Estimates, from a fitted model

For each compound: ML-estimated band gap [electron-volts]; ML-estimated Debye θ [K]; ML-estimated melting point T_m [kelvins]
InSRu | 0.63 299 1344
NbMnClO5 | 1.97 352 1206
Ca0.2Ba0.8NbNO2 (Pnma) | 1.99 428 1720
CdNiSiSe4 | 1.49 213 1148
Ga0.9Al0.1Se | 2.16 213 1199
CdGaCsTe3 | 1.87 133 996
Ba5Hf3F22 | 8.93 272 1204
Li0.8Ag0.2AlSe2 | 3.32 254 1180
CsPbCClO3 | 4.00 187 871
Si0.001P0.999 | 0.39 302 918
TaAg3O4 | 2.02 195 1237
InS6Y3 | 2.25 291 1660
V0.9CrCo0.1MoS7 | 1.06 263 1051
SnCs2Sb2Se6 | 1.36 146 854
WSrBa2O6 | 3.65 304 2377
Ta6Sb5ClO22 | 3.59 336 1452
TeICl | 1.71 127 506
ZrNa2I6O18 | 4.23 247 819
BiNb2Cs3Se11 | 1.26 143 1005
Cu3DyK2Te4 | 1.18 179 1266
Hg6.9Sr0.6As4Cl6 | 1.85 146 648
In30.4Ga1.6Ir6S21 | 1.48 225 1151
CaSTeO6 | 4.57 298 1044
PrNb3.76Ta0.24S8 | 0.41 351 1851